Machine-learning estimates, not calculations

diamond cubic Si (Fd-3m), Bi on Si's site next to interstitial Cr / surrogate HSE06 / binding energy (energy cost of separating the pair) for n-type limit, E_F = E_c 0.26 eV
4H-CSi, complex formed by Au substituting for Si and Te substituting for C (AuSi–TeC) / ML-HSE06 (remark: shallow levels aren't counted) / trap depth E_c − E_t (-1/-2) 0.09 eV
m-HfO₂, complex formed by In substituting for Hf and an interstitial N atom (In_Hf–Nᵢ) / ML-estimated HSE06 (remark: shallow levels aren't counted) / trap level E_t − E_v (+3/+2) 0.12 eV
h-BN, complex formed by Lu substituting for B and an interstitial Cl atom (Lu_B–Clᵢ) / estimated HSE06 / binding energy (energy cost of separating the pair) for (Lu_B-Clᵢ)[-1] from Lu_B[0] + Clᵢ[-1] 1.56 eV
zinc selenide (ZnSe), complex formed by Ga substituting for Zn and Si substituting for Zn (GaZn–SiZn) / ML-predicted HSE06 / binding energy (energy cost of separating the pair) for p-type limit, E_F = E_v -0.56 eV
wurtzite GaN (P63mc), Sn on Ga's site next to interstitial Co / ML-HSE06 (remark: shallow levels aren't counted) / trap level E_t − E_v (+1/0) 3.07 eV
rhombohedral perovskite AlLaO₃, complex formed by B substituting for La and W substituting for La (BLa–WLa) / estimated HSE06 (remark: shallow levels aren't counted) / trap level E_t − E_v (-2/-3) 4.8 eV
baddeleyite (O₂Zr), complex formed by Be substituting for Zr and In substituting for Zr (BeZr–InZr) / ML-estimated HSE06 / binding energy (energy cost of separating the pair) for (Be_Zr-In_Zr)[+1] from Be_Zr[+1] + In_Zr[0] 1.15 eV
aluminum nitride (AlN), complex formed by Sr substituting for Al and a vacant Al site (SrAl–VAl) / ML-HSE06 (remark: shallow levels aren't counted) / trap level E_t − E_v (+1/0) 1.21 eV
α-quartz SiO2 (P3221), Be on Si's site next to a vacancy of Si / ML-HSE06 / binding energy (energy cost of separating the pair) for (Be_Si-Va_Si)[-4] from Be_Si[-2] + Va_Si[-2] -1.55 eV
tungsten selenide (WSe₂) (P6₃/mmc, #194), Ti interstitial migration, bulk 2H, q=0 / ML-r2SCAN / migration barrier 1.49 eV
gallium antimonide (GaSb), complex formed by Te substituting for Sb and an interstitial Cr atom (Te_Sb–Crᵢ) / estimated HSE06 (remark: shallow levels aren't counted) / trap level E_t − E_v (+2/+1) 0.14 eV
β-Ga₂O₃, complex formed by an interstitial Cl atom and an interstitial H atom (Clᵢ–Hᵢ) / estimated HSE06 / binding energy (energy cost of separating the pair) for (Clᵢ-Hᵢ)[+2] from Clᵢ[+1] + Hᵢ[+1] -0.03 eV
hexagonal La₂O₃ (P3̄m1, #164), complex formed by Ta substituting for La and Ti substituting for La (TaLa–TiLa) / ML-HSE06 / binding energy (energy cost of separating the pair) for (Ta_La-Ti_La)[+2] from Ta_La[+2] + Ti_La[0] 0.3 eV
β-N₄Si₃ (P6₃/m, #176), complex formed by Ba substituting for Si and Cd substituting for Si (BaSi–CdSi) / ML-HSE06 (remark: shallow levels aren't counted) / trap level E_t − E_v (+2/+1) 0.04 eV
calcium fluoride (CaF₂) (Fm3̄m, #225), complex formed by Ge substituting for Ca and an interstitial Na atom (Ge_Ca–Naᵢ) / ML-estimated HSE06 / binding energy (energy cost of separating the pair) for (Ge_Ca-Naᵢ)[+3] from Ge_Ca[+2] + Naᵢ[+1] -0.36 eV
corundum (Al₂O₃), complex formed by Ti substituting for Al and an interstitial C atom (Ti_Al–Cᵢ) / ML-predicted HSE06 (remark: shallow levels aren't counted) / trap level E_t − E_v (-1/-2) 5.95 eV
2H-WS2 (P63/mmc), In on W's site next to Mg on W's site / ML-predicted HSE06 / binding energy (energy cost of separating the pair) for n-type limit, E_F = E_c -1.86 eV
molybdenite (MoS₂) (P6₃/mmc, #194), complex formed by Al substituting for Mo and F substituting for S (AlMo–FS) / ML-HSE06 (remark: shallow levels aren't counted) / trap level E_t − E_v (-1/-2) 0.68 eV
cobalt silicide (CoSi₂) (Fm3̄m, #225), Si-vacancy-assisted migration of Si-site Nb, fluorite-type / ML-r2SCAN / migration barrier 2.04 eV
anatase TiO2 (I41/amd), B on Ti's site next to interstitial F / surrogate HSE06 (remark: shallow levels aren't counted) / trap level E_t − E_v (+1/0) 0.8 eV
yttrium fluoride (YF₃) (Pnma, #62), Fe interstitial migration, orthorhombic, q=+2 / ML-predicted r2SCAN / migration barrier 1.51 eV
sinoite (N₂OSi₂), complex formed by Cd substituting for Si and S substituting for O (CdSi–SO) / surrogate HSE06 (remark: shallow levels aren't counted) / trap level E_t − E_v (+3/+2) 0.61 eV
gallium arsenide (GaAs), complex formed by S substituting for As and an interstitial Li atom (S_As–Liᵢ) / surrogate HSE06 / binding energy (energy cost of separating the pair) for E_F = E_v + E_g/2 -0.44 eV